Machine-learning estimates for real and hypothetical materials (not simulated directly).

crystal  functional  remark  E [GPa]
amorphous Al65Ni30Nb5 oxide  ML-r2SCAN+rVV10  a learned potential made the glass  142